- CsRbTe8 (cesium rubidium telluride) in Pmma, (111)-oriented surface: ML-r2SCAN+rVV10 ionization energy 4.30 eV